Estimates from a network trained on simulations for possibly hypothetical materials (not simulated directly).

- junction between Ga₀.₈₇₅Al₀.₁₂₅As and Zn₀.₅₆₂₅Mg₀.₄₃₇₅S₀.₁₂₅Se₀.₆₈₇₅Te₀.₁₈₇₅ (substrate: Zn₀.₅₂Cd₀.₄₈Se(001)): ML-HSE06 + SOC (remark: this method failed a lab check) valence band step from the second layer to the first layer 1.01 eV
- junction between Al₀.₅Ga₀.₅As₀.₉₃₇₅P₀.₀₆₂₅ and Sn (substrate: In₀.₃₁₂₅Al₀.₆₈₇₅As(001)): ML-HSE06 + SOC (remark: this method failed a lab check) valence band step from the second layer to the first layer -0.77 eV
- junction between Al₀.₀₆₂₅In₀.₉₃₇₅P and InP₀.₆₈₇₅As₀.₃₁₂₅ (substrate: GaAs₀.₁₂₅Sb₀.₈₇₅(001)): ML-HSE06 + SOC (remark: this method failed a lab check) valence band step from the second layer to the first layer -0.09 eV
- junction between Mg₀.₉₃₇₅Cd₀.₀₆₂₅S and Si (substrate: Si₀.₅Ge₀.₅(001)): ML-HSE06 + SOC (remark: this method failed a lab check) valence band step from the second layer to the first layer -2.06 eV
- junction between InN and Ga₀.₈₇₅Al₀.₁₂₅N (substrate: Al₀.₁₈₇₅Ga₀.₈₁₂₅N(0001)): ML-HSE06 + SOC (remark: this method failed a lab check) valence band step from the second layer to the first layer 0.93 eV
- junction between AlSb₀.₆₈₇₅As₀.₃₁₂₅ and In₀.₆₂₅Ga₀.₃₇₅As₀.₄₃₇₅Sb₀.₅₆₂₅ (substrate: In₀.₁₈₇₅Ga₀.₈₁₂₅Sb(001)): ML-HSE06 + SOC (remark: this method failed a lab check) valence band step from the second layer to the first layer -0.27 eV
- junction between MgS₀.₄₃₇₅Se₀.₃₁₂₅Te₀.₂₅ and ZnTe₀.₈₁₂₅Se₀.₁₈₇₅ (substrate: GaSb(001)): ML-HSE06 + SOC (remark: this method failed a lab check) valence band step from the second layer to the first layer -1.10 eV
- junction between In₀.₉₃₇₅Ga₀.₀₆₂₅As₀.₁₈₇₅P₀.₈₁₂₅ and Ga₀.₁₂₅In₀.₈₇₅P (substrate: InP(110)): ML-HSE06 + SOC (remark: this method failed a lab check) valence band step from the second layer to the first layer 0.09 eV
- In0.1875Ga0.8125As/Al0.875Ga0.125As on GaAs(001): ML-HSE06 + SOC (remark: this method failed a lab check) valence band step from the second layer to the first layer 0.59 eV
- junction between InP and GaP₀.₁₂₅As₀.₈₇₅ (substrate: GaAs(001)): ML-HSE06 + SOC (remark: this method failed a lab check) valence band step from the second layer to the first layer -0.24 eV
- junction between InP₀.₃₁₂₅As₀.₆₈₇₅ and AlSb₀.₆₈₇₅As₀.₃₁₂₅ (substrate: InAs₀.₆₈₇₅P₀.₃₁₂₅(001)): ML-HSE06 + SOC (remark: this method failed a lab check) valence band step from the second layer to the first layer -0.19 eV
- junction between Ga₀.₈₇₅Al₀.₁₂₅Sb and GaSb₀.₈₁₂₅As₀.₁₈₇₅ (substrate: GaSb(001)): ML-HSE06 + SOC (remark: this method failed a lab check) valence band step from the second layer to the first layer -0.03 eV
- junction between Sn₀.₀₃₁₂₅Si₀.₉₆₈₇₅ and Ge₀.₈₄₃₇₅Si₀.₁₅₆₂₅ (substrate: Ge(110)): ML-HSE06 + SOC (remark: this method failed a lab check) valence band step from the second layer to the first layer -0.42 eV
- junction between Ge and Ge₀.₈₄₃₇₅Si₀.₁₅₆₂₅ (substrate: Zn₀.₄₃₇₅Mg₀.₅₆₂₅S(110)): ML-HSE06 + SOC (remark: this method failed a lab check) valence band step from the second layer to the first layer 0.14 eV
- junction between Ge₀.₈₇₅Si₀.₁₂₅ and AlSb₀.₁₂₅P₀.₈₇₅ (substrate: AlAs₀.₇₅Sb₀.₂₅(001)): ML-HSE06 + SOC (remark: this method failed a lab check) valence band step from the second layer to the first layer 1.03 eV
- junction between ZnO and Al₀.₈₇₅In₀.₁₂₅N (substrate: GaN(0001)): ML-HSE06 + SOC (remark: this method failed a lab check) valence band step from the second layer to the first layer 0.52 eV
- junction between In₀.₃₇₅Al₀.₆₂₅As₀.₆₈₇₅Sb₀.₃₁₂₅ and Ge (substrate: Si₀.₀₃₁₂₅Ge₀.₈₄₃₇₅Sn₀.₁₂₅(001)): ML-HSE06 + SOC (remark: this method failed a lab check) valence band step from the second layer to the first layer -0.44 eV
- junction between Al₀.₉₃₇₅In₀.₀₆₂₅N and Al₀.₇₅In₀.₂₅N (substrate: GaN(101̄0)): ML-HSE06 + SOC (remark: this method failed a lab check) valence band step from the second layer to the first layer -0.34 eV
- junction between Ga₀.₇₅In₀.₂₅P and Ge₀.₈₇₅Si₀.₁₂₅ (substrate: Si₀.₅Ge₀.₅(001)): ML-HSE06 + SOC (remark: this method failed a lab check) valence band step from the second layer to the first layer -0.93 eV
- junction between Zn₀.₃₇₅Hg₀.₆₂₅S and In₀.₄₃₇₅Ga₀.₅₆₂₅As₀.₃₁₂₅P₀.₆₈₇₅ (substrate: InP(110)): ML-HSE06 + SOC (remark: this method failed a lab check) valence band step from the second layer to the first layer -0.57 eV
- Zn0.125Mg0.875S/Al0.8125Ga0.1875As on GaAs(001): ML-HSE06 + SOC (remark: this method failed a lab check) valence band step from the second layer to the first layer -2.11 eV
- GaAs/GaAs0.875P0.125 on In0.0625Al0.9375As(001): ML-HSE06 + SOC (remark: this method failed a lab check) valence band step from the second layer to the first layer 0.02 eV
- junction between Al₀.₁₈₇₅In₀.₈₁₂₅As and InAs (substrate: InP(001)): ML-HSE06 + SOC (remark: this method failed a lab check) valence band step from the second layer to the first layer -0.15 eV
- AlAs0.625Sb0.375/In0.1875Al0.8125P on InP(001): ML-HSE06 + SOC (remark: this method failed a lab check) valence band step from the second layer to the first layer 0.53 eV
- junction between Ge₀.₁₈₇₅Si₀.₈₁₂₅ and Ge₀.₅Si₀.₅ (substrate: Si₀.₂₅Ge₀.₇₅(001)): ML-HSE06 + SOC (remark: this method failed a lab check) valence band step from the second layer to the first layer -0.15 eV
- junction between In₀.₆₂₅Al₀.₁₈₇₅Ga₀.₁₈₇₅P and GaP (substrate: Al₀.₉₃₇₅Ga₀.₀₆₂₅P(001)): ML-HSE06 + SOC (remark: this method failed a lab check) valence band step from the second layer to the first layer 0.12 eV
- junction between Zn₀.₈₇₅Cd₀.₁₂₅O and Ga₀.₈₁₂₅In₀.₁₈₇₅N (substrate: Al₀.₇₅Ga₀.₂₅N(0001)): ML-HSE06 + SOC (remark: this method failed a lab check) valence band step from the second layer to the first layer -0.04 eV
- In0.4375Ga0.5625As0.625P0.375/In0.125Al0.0625Ga0.8125As0.1875P0.8125 on GaAs(001): ML-HSE06 + SOC (remark: this method failed a lab check) valence band step from the second layer to the first layer 0.25 eV
- junction between Zn₀.₅Cd₀.₅Se₀.₅Te₀.₅ and In₀.₇₅Al₀.₂₅As₀.₇₅Sb₀.₂₅ (substrate: In₀.₁₈₇₅Al₀.₈₁₂₅As₀.₁₈₇₅Sb₀.₈₁₂₅(001)): ML-HSE06 + SOC (remark: this method failed a lab check) valence band step from the second layer to the first layer -0.50 eV
- junction between In₀.₈₇₅Ga₀.₁₂₅As₀.₅Sb₀.₅ and AlSb₀.₈₁₂₅P₀.₁₈₇₅ (substrate: GaSb(001)): ML-HSE06 + SOC (remark: this method failed a lab check) valence band step from the second layer to the first layer 0.34 eV
- junction between GaP and AlP₀.₆₈₇₅As₀.₃₁₂₅ (substrate: AlAs₀.₃₇₅P₀.₆₂₅(001)): ML-HSE06 + SOC (remark: this method failed a lab check) valence band step from the second layer to the first layer 0.49 eV
- InN/Al0.25Ga0.75N on GaN(10−10): ML-HSE06 + SOC (remark: this method failed a lab check) valence band step from the second layer to the first layer 0.88 eV